Estimated by a model fitted to DFT

cubic InSb(110)/cubic RbCaF<sub>3</sub>(110) stack by ML-r2SCAN+rVV10 => ideal work of separation 0.67 J/m2
tetragonal Nb<sub>3</sub>B<sub>2</sub>(110)/cubic Mo(100) stack by ML-r2SCAN+rVV10 => ideal work of separation 5.18 J/m2
cubic YMg(100)/tetragonal SnO(001) stack by ML-r2SCAN+rVV10 (remark: this method failed a lab check: work of separation) => ideal work of separation 1.03 J/m2
P3121 IrGe4(0001) on P-6m2 WC(10-11) by ML-r2SCAN+rVV10 => ideal work of separation 3.44 J/m2
Fm-3m GdSb(100) on Pnma SrY2O4(001) by ML-r2SCAN+rVV10 (remark: this method failed a lab check: work of separation) => ideal work of separation 1.14 J/m2
Cmcm YGe3(001) on C2/c CaAl4O7(110) by ML-r2SCAN+rVV10 (remark: this method failed a lab check: work of separation) => ideal work of separation 1.7 J/m2
hexagonal Tm(10-11)/hexagonal SrPd<sub>5</sub>(10-10) stack by ML-r2SCAN+rVV10 => ideal work of separation 4.39 J/m2
Pm-3m PrMg(110) on I4/mmm NbPd3(112) by ML-r2SCAN+rVV10 => ideal work of separation 2.97 J/m2
trigonal Zr<sub>5</sub>Te<sub>6</sub>(10-10)/cubic LaPb<sub>3</sub>(111) stack by ML-r2SCAN+rVV10 => ideal work of separation 0.97 J/m2
Im-3m Ta(100) on Fm-3m Cu(100) by ML-r2SCAN+rVV10 => ideal work of separation 3.65 J/m2
P42/mmc PtS(110) on P41212 TeO2(101) by ML-r2SCAN+rVV10 => ideal work of separation 0.68 J/m2
orthorhombic HfTe<sub>5</sub>(010)/trigonal La<sub>2</sub>O<sub>3</sub>(01-11) stack by ML-r2SCAN+rVV10 (remark: this method failed a lab check: work of separation) => ideal work of separation 0.39 J/m2
trigonal BeF<sub>2</sub>(10-11)/tetragonal CuInS<sub>2</sub>(110) stack by ML-r2SCAN+rVV10 => ideal work of separation 0.51 J/m2
orthorhombic SrZnO<sub>2</sub>(101)/orthorhombic Ba<sub>2</sub>ZnAs<sub>2</sub>(010) stack by ML-r2SCAN+rVV10 => ideal work of separation 0.87 J/m2
monoclinic TaS<sub>3</sub>(10-1)/orthorhombic ScAlN<sub>2</sub>(110) [wurtzite (10-10)] stack by ML-r2SCAN+rVV10 (remark: this method failed a lab check: work of separation) => ideal work of separation 0.85 J/m2
cubic ThP(100)/cubic NdCd(110) stack by ML-r2SCAN+rVV10 => ideal work of separation 1.55 J/m2
Pnnm FeAs2(101) on R3m BaTiO3(11-20) by ML-r2SCAN+rVV10 => ideal work of separation 0.91 J/m2
monoclinic CuAl(11-2)/cubic LiZn(100) stack by ML-r2SCAN+rVV10 => ideal work of separation 2.03 J/m2
hexagonal YB<sub>2</sub>(10-11)/orthorhombic ScGe(001) stack by ML-r2SCAN+rVV10 => ideal work of separation 1.9 J/m2
tetragonal Mo<sub>5</sub>Si<sub>3</sub>(100)/cubic Xe(100) stack by ML-r2SCAN+rVV10 (remark: this method failed a lab check: work of separation) => ideal work of separation 0.34 J/m2
Fm-3m Cu(110) on Cmmm Ta5B6(111) by ML-r2SCAN+rVV10 => ideal work of separation 3.87 J/m2
cubic Ir<sub>2</sub>P(111)/cubic Al(110) stack by ML-r2SCAN+rVV10 => ideal work of separation 3.9 J/m2
Re(0001) on MoB(110) (α-MoB structure) by ML-r2SCAN+rVV10 (remark: this method has passed no lab check, and failed one on pairs that react) => ideal work of separation 4.59 J/m2
Im-3m Ta(110) on P6/mmm BaAg5(11-21) by ML-r2SCAN+rVV10 => ideal work of separation 2.55 J/m2
P42/mnm MgH2(100) on P42/mnm TiO2(110) by ML-r2SCAN+rVV10 => ideal work of separation 1.09 J/m2
hexagonal Tm(0001)/orthorhombic Y<sub>4</sub>C<sub>5</sub>(100) stack by ML-r2SCAN+rVV10 => ideal work of separation 2.27 J/m2
cubic Al(100)/hexagonal MoC(10-11) stack by ML-r2SCAN+rVV10 => ideal work of separation 3.45 J/m2
Fm-3m Al(111) on Pm-3m SrMg(111) by ML-r2SCAN+rVV10 => ideal work of separation 1.5 J/m2
tetragonal MnPt(101)/rhombohedral KLaTe<sub>2</sub>(01-12) stack by ML-r2SCAN+rVV10 (remark: this method failed a lab check: work of separation) => ideal work of separation 1.23 J/m2
tetragonal BiOCl(001)/monoclinic Ca<sub>3</sub>WO<sub>6</sub>(10-1) stack by ML-r2SCAN+rVV10 => ideal work of separation 0.68 J/m2
hexagonal YbSi<sub>2</sub>(11-20)/hexagonal TaB<sub>2</sub>(10-12) stack by ML-r2SCAN+rVV10 => ideal work of separation 2.77 J/m2
tetragonal Nb<sub>5</sub>Se<sub>4</sub>(110)/cubic ScSe(100) stack by ML-r2SCAN+rVV10 => ideal work of separation 0.72 J/m2